{"formula": "I-42d MgGeAs2(001) on P-3m1 MgAl2C2(0001)", "xc": "ML-r2SCAN+rVV10 with HSE06 band edges", "valence offset (film less substrate) [eV]": 0.12}
{"formula": "Ge₀.₅₄Bi₀.₃₇Pb₀.₀₉ glass", "xc": "ML-r2SCAN+rVV10", "remark": "a learned potential made the glass", "Young's modulus [GPa]": 41.7}
{"formula": "Ca₄PdO₆", "sg": "No. 167", "xc": "ML-r2SCAN", "shear modulus [GPa]": 60}
{"formula": "Zr₀.₆Ga₀.₂₂Ti₀.₁₈O₁.₈₉ glass", "xc": "ML-r2SCAN+rVV10", "remark": "a learned potential made the glass", "Young's modulus [GPa]": 132}
{"formula": "Y₃CN", "sg": "No. 70", "case": "(1 1 0) face", "xc": "ML-r2SCAN+rVV10", "surface energy [J/m2]": 1.28}
{"formula": "K₃Ca₂SbO₆", "sg": "No. 12", "xc": "ML-r2SCAN+U", "mean electron mass [m_e]": 0.46}
{"formula": "Nb₄N₅/AlGaSb₂(001)", "xc": "ML-r2SCAN with HSE06 band edges", "remark": "this method failed a lab check", "electron barrier [eV]": 0.62}
{"formula": "K₂NaFeF₆", "sg": "No. 14", "xc": "ML-r2SCAN, quasi-harmonic to first order", "mean linear thermal expansion at 300 K by r2SCAN [10⁻⁶/K]": 28.8}